At the ML-r²SCAN level, the (0001) surface of rhombohedral Sc<sub>3</sub>InN<sub>4</sub> (scandium indium nitride) (space group R-3m) shows an ionization energy of 4.61 eV. At the ML-r²SCAN level, the (120) surface of tetragonal HgBe<sub>4</sub>O<sub>5</sub> (mercury beryllium oxide) (space group I-4) shows an ionization energy of 6.32 eV. According to ML-r2SCAN+U, the (001) surface of triclinic Sm<sub>2</sub>Mg<sub>2</sub>TiO<sub>7</sub> (samarium magnesium titanium oxide) (space group P1) (remark: 4f levels left out) has an ionization energy of 5.70 eV. According to ML-r2SCAN+rVV10, the (001) surface of monoclinic Cu<sub>3</sub>LaTe<sub>3</sub> (copper lanthanum telluride) (space group C2/c) has an ionization energy of 4.87 eV. According to ML-r2SCAN+rVV10, the (101) surface of Li4Y3Sc6Ag8Sb3Se24 (space group P1) has an ionization energy of 5.17 eV. At the ML-r²SCAN level, the (11-1) surface of Sr2Ca3Ge2N6 (space group C2/c) shows an ionization energy of 2.85 eV. According to ML-r²SCAN, the (001) surface of Cu4GeCN4O2 (space group C2/m) has an ionization energy of 5.53 eV. According to ML-r²SCAN, the orthorhombic Hg<sub>2</sub>CdV<sub>6</sub>Br<sub>6</sub>F<sub>21</sub> (131) surface (space group Cmce) has an ionization energy of 6.21 eV. According to ML-r2SCAN+rVV10, the trigonal Ca<sub>3</sub>Te<sub>2</sub>Se (10-10) surface (space group P-3m1) has an ionization energy of 4.27 eV. According to ML-r2SCAN+rVV10, the (010) surface of Li2Tl2SnTe4 (space group Ibam) has an ionization energy of 5.07 eV. According to ML-r2SCAN+rVV10, the (201) surface of C28H29NO5 (space group P1) has an ionization energy of 5.33 eV. According to ML-r2SCAN+rVV10, the rhombohedral Pr<sub>4</sub>Si<sub>3</sub>S<sub>12</sub> (11-26) surface (space group R3c) (remark: 4f levels left out) has an ionization energy of 5.92 eV.